Estimated by a model fitted to DFT

beta-Ga2O3 (C2/m), Ge on Ga's site next to Zn on Ga's site
functional: estimated HSE06
binding energy (positive if they attract) (Ge_Ga(+1) + Zn_Ga(0) → Ge_Ga–Zn_Ga(+1)): 0.15 eV

α-Al2O3 (R-3c), In on Al's site next to Y on Al's site
functional: estimated HSE06
binding energy (positive if they attract) (Fermi level at the valence band's top): -0.06 eV

cubic yttrium(III) oxide, complex of zirconium on the yttrium site and manganese in an interstitial position
functional: ML-HSE06
binding energy (positive if they attract) (between neutral defects): 0.73 eV

rutile TiO2 (P42/mnm), P on O's site next to Te on O's site
functional: ML-HSE06
binding energy (positive if they attract) (P_O(+7) + Te_O(+1) → P_O–Te_O(+8)): 0.16 eV